# A fitted model's guesses for materials that may not exist (not calculations)

Compound	Space group	System	Functional	Remark	Result
Pd4SrO8	R-3m	neutral V_O center, in the oxygen-rich limit	ML-r2SCAN+U	-	formation energy 1.18 eV
Cu2Pd8S	Immm	-	ML-r2SCAN	-	predicted band gap 0.00 eV
SnGa2GeTe6(012) surface	P1	-	ML-r2SCAN+rVV10	-	ionization potential 5.16 eV
W19V9Nb2(11-23) surface	R-3m	-	ML-r2SCAN	-	surface energy 3.54 J/m²
Ca2PbO4	Pbam	-	ML-r2SCAN	-	mean lattice thermal conductivity with one isotope of each element at 300 K by the Boltzmann equation in r2SCAN 8.1 W/(m K)
SiO2–La2O3 glass (92.5 mol% SiO2, 7.5 mol% La2O3)	-	-	an ML model of a learned potential	-	density 2.75 g/cm³
rubidium tetraselenotungstate (Rb2WSe4)	C2/m	(110) face, from the bulk band edges	ML-r2SCAN+rVV10	-	ionization potential 4.75 eV
Sr4As2O	I4/mmm	Ho_Sr center, at the allowed chemical potentials that minimize its formation energy	ML-r2SCAN+rVV10 with HSE06 band edges	further charges may be stable	formation energy with Fermi level in mid gap -0.15 eV
1L ZrS3 supported on Ni (111)	-	-	ML-r2SCAN+rVV10	-	unrelaxed work of separation 2.45 J/m²
ZnCr2Ge	F-43m	-	ML-r2SCAN, quasi-harmonic to first order	-	mean linear thermal expansion at 300 K by r2SCAN 20.1 10⁻⁶/K
Ag8Ge3SiSe4Te8	Cm	-	ML-r2SCANh	-	formation energy -0.19 eV per atom
SiO2–Y2O3 glass (94.2 mol% SiO2, 5.8 mol% Y2O3)	-	-	ML-HSE06	a learned potential made the glass	predicted gap with tail states 6.13 eV